Values estimated by a neural network for materials that may not exist (not simulated directly)

ML-r2SCAN with HSE06 band edges gives Pt$_3$Sn deposited on β-Ga$_2$O$_3$(100) (remark: this method failed a lab check) a Schottky barrier Φ$_n$ of 0.73 eV.
ML-r2SCAN with HSE06 band edges gives IrTe2 on Ge(001) (remark: this method failed a lab check) a Schottky barrier Φ$_n$ of 0.64 eV.
ML-r2SCAN with HSE06 band edges gives Zr$_2$Pd deposited on F-terminated diamond(110) (remark: this method failed a lab check) a Schottky barrier Φ$_n$ of 0.79 eV.
ML-r2SCAN with HSE06 band edges predicts that WB deposited on β-Ga$_2$O$_3$(100) (remark: this method failed a lab check) has a Schottky barrier Φ$_n$ of 0.36 eV.
ML-r2SCAN with HSE06 band edges predicts that YPb$_3$ deposited on AlGaN$_2$(0001) (remark: this method failed a lab check) has a Schottky barrier Φ$_n$ of 1.83 eV.
ML-r2SCAN with HSE06 band edges gives TiGe$_2$ deposited on 6H-SiC(000$\bar{1}$) (remark: this method failed a lab check) a Schottky barrier Φ$_n$ of 1.01 eV.
ML-r2SCAN with HSE06 band edges gives NiGe deposited on H-terminated diamond(110) (remark: this method failed a lab check) a Schottky barrier Φ$_n$ of 4.91 eV.
ML-r2SCAN with HSE06 band edges predicts that ZrBi deposited on c-BN(001) (remark: this method failed a lab check) has a Schottky barrier Φ$_n$ of 3.05 eV.
ML-r2SCAN with HSE06 band edges predicts that ZrIr$_3$ deposited on β-Ga$_2$O$_3$(001) (remark: this method failed a lab check) has a Schottky barrier Φ$_n$ of 0.26 eV.
ML-r2SCAN with HSE06 band edges gives ScRh deposited on InAlP$_2$(001) (remark: this method failed a lab check) a Schottky barrier Φ$_n$ of 0.92 eV.
ML-r2SCAN with HSE06 band edges gives Sc5Si3 on H-terminated diamond(001) (remark: this method failed a lab check) a Schottky barrier Φ$_n$ of 4.53 eV.
ML-r2SCAN with HSE06 band edges gives NiP deposited on SiGe(001) (remark: this method failed a lab check) a Schottky barrier Φ$_n$ of 0.72 eV.
ML-r2SCAN with HSE06 band edges gives ScGa on AlN(0001) (remark: this method failed a lab check) a Schottky barrier Φ$_n$ of 2.51 eV.
ML-r2SCAN with HSE06 band edges gives NiSi2 on GaN(10-10) (remark: this method failed a lab check) a Schottky barrier Φ$_n$ of 0.72 eV.
ML-r2SCAN with HSE06 band edges predicts that RuGa on 4H-SiC(0001) (remark: this method failed a lab check) has a Schottky barrier Φ$_n$ of 1.44 eV.
ML-r2SCAN with HSE06 band edges gives ZrGa$_2$ deposited on GaN(10$\bar{1}$0) (remark: this method failed a lab check) a Schottky barrier Φ$_n$ of 0.71 eV.
ML-r2SCAN with HSE06 band edges predicts that BaSi deposited on β-Ga$_2$O$_3$(001) (remark: this method failed a lab check) has a Schottky barrier Φ$_n$ of -0.12 eV.
ML-r2SCAN with HSE06 band edges gives Hf$_3$Rh$_5$ deposited on GaSb(001) (remark: this method failed a lab check) a Schottky barrier Φ$_n$ of 0.39 eV.
ML-r2SCAN with HSE06 band edges gives RhO$_2$ deposited on O-terminated diamond(001) (remark: this method failed a lab check) a Schottky barrier Φ$_n$ of 3.05 eV.
ML-r2SCAN with HSE06 band edges gives CoSi deposited on AlGaN$_2$(0001) (remark: this method failed a lab check) a Schottky barrier Φ$_n$ of 1.66 eV.
ML-r2SCAN with HSE06 band edges gives CuTe deposited on GaP(001) (remark: this method failed a lab check) a Schottky barrier Φ$_n$ of 1.30 eV.
ML-r2SCAN with HSE06 band edges predicts that NbRh deposited on GaN(0001) (remark: this method failed a lab check) has a Schottky barrier Φ$_n$ of 0.85 eV.
ML-r2SCAN with HSE06 band edges gives TiS deposited on 6H-SiC(000$\bar{1}$) (remark: this method failed a lab check) a Schottky barrier Φ$_n$ of 0.69 eV.
ML-r2SCAN with HSE06 band edges predicts that MgIr$_2$ deposited on SiGe(001) (remark: this method failed a lab check) has a Schottky barrier Φ$_n$ of 0.70 eV.
ML-r2SCAN with HSE06 band edges gives NbCr$_2$ deposited on β-Ga$_2$O$_3$(010) (remark: this method failed a lab check) a Schottky barrier Φ$_n$ of 0.31 eV.
ML-r2SCAN with HSE06 band edges predicts that AuIn$_2$ deposited on Si(110), with S segregated at the interface (remark: this method failed a lab check) has a Schottky barrier Φ$_n$ of 0.54 eV.
ML-r2SCAN with HSE06 band edges gives RuGa deposited on 6H-SiC(0001) (remark: this method failed a lab check) a Schottky barrier Φ$_n$ of 1.19 eV.
ML-r2SCAN with HSE06 band edges predicts that ScNiGa$_2$ deposited on AlGaSb$_2$(110) (remark: this method failed a lab check) has a Schottky barrier Φ$_n$ of 0.32 eV.
ML-r2SCAN with HSE06 band edges predicts that ScRe$_2$ deposited on CdS(0001) (remark: this method failed a lab check) has a Schottky barrier Φ$_n$ of -0.38 eV.
ML-r2SCAN with HSE06 band edges predicts that LaRh$_2$ deposited on Si(110) (remark: this method failed a lab check) has a Schottky barrier Φ$_n$ of 0.58 eV.
ML-r2SCAN with HSE06 band edges predicts that AuAl$_2$ deposited on Si(001) (remark: this method failed a lab check) has a Schottky barrier Φ$_n$ of 0.68 eV.
ML-r2SCAN with HSE06 band edges predicts that Hf2Cu on 4H-SiC(000-1) (remark: this method failed a lab check) has a Schottky barrier Φ$_n$ of 1.00 eV.